These calculated values have been blurred a little, so none is exact.

For reference, the approximate r2SCAN+rVV10 with HSE06 band edges conduction band step from SnS to GeI<sub>2</sub> for GeI2 on SnS is about -0.76 eV.
Question: For monolayer LaOBr stacked on monolayer MoSi<sub>2</sub>N<sub>4</sub>, what is the conduction band step from MoSi<sub>2</sub>N<sub>4</sub> to LaOBr in approximate r2SCAN+rVV10 with HSE06 band edges? Answer: about 0.5 eV.
Going by approximate r2SCAN+rVV10 with HSE06 band edges, the conduction band step from WSi<sub>2</sub>N<sub>4</sub> to LaOCl for monolayer LaOCl stacked on monolayer WSi<sub>2</sub>N<sub>4</sub> should be 1.3 eV.
The approximate r2SCAN+rVV10 with HSE06 band edges number for the conduction band step from MoSeS to SnS of monolayer SnS stacked on monolayer MoSeS is 1.19 eV.
The predicted conduction band step from MoS<sub>2</sub> to WTeSe for WTeSe on MoS2, using approximate r2SCAN+rVV10 with HSE06 band edges, is about 0.36 eV.
Our approximate r2SCAN+rVV10 with HSE06 band edges estimate of the conduction band step from GaSe to BiTeCl for monolayer BiTeCl stacked on monolayer GaSe is -1.86 eV.
Method: approximate r2SCAN+rVV10 with HSE06 band edges; property: conduction band step from HfS<sub>2</sub> to HfNI; structure: monolayer HfNI stacked on monolayer HfS<sub>2</sub>; value: about 0.98 eV.
The short answer is that the approximate r2SCAN+rVV10 with HSE06 band edges conduction band step from CdI<sub>2</sub> to phosphorene for monolayer phosphorene stacked on monolayer CdI<sub>2</sub> is -0.10 eV.
Density functional theory with approximate r2SCAN+rVV10 with HSE06 band edges puts the conduction band step from PtS<sub>2</sub> to WSeS for monolayer WSeS stacked on monolayer PtS<sub>2</sub> at 0.58 eV.
The approximate r2SCAN+rVV10 with HSE06 band edges number for the conduction band step from GeSe to MoSe<sub>2</sub> of monolayer MoSe<sub>2</sub> stacked on monolayer GeSe is -0.9 eV.
With the approximate r2SCAN+rVV10 with HSE06 band edges functional, the conduction band step from PtS<sub>2</sub> to Mo<sub>0.5</sub>W<sub>0.5</sub>Se<sub>2</sub> for monolayer Mo<sub>x</sub>W<sub>1−x</sub>Se<sub>2</sub> (x = 0.5) stacked on monolayer PtS<sub>2</sub> works out to 0.69 eV.
Using approximate r2SCAN+rVV10 with HSE06 band edges, we find that the conduction band step from CH to LaOCl for monolayer LaOCl stacked on monolayer CH is -1.18 eV.
Using approximate r2SCAN+rVV10 with HSE06 band edges, we find that the conduction band step from WTe<sub>2</sub> to ZrSeS for monolayer ZrSeS stacked on monolayer WTe<sub>2</sub> (remark: unreliable, as it has next to no gap) is about -0.79 eV.
Within approximate r2SCAN+rVV10 with HSE06 band edges, the conduction band step from phosphorene to PbI<sub>2</sub> for PbI2 on phosphorene comes to about -0.3 eV.
For monolayer LaOCl stacked on monolayer HfS<sub>2</sub>, the conduction band step from HfS<sub>2</sub> to LaOCl at the approximate r2SCAN+rVV10 with HSE06 band edges level of theory is 2.5 eV.
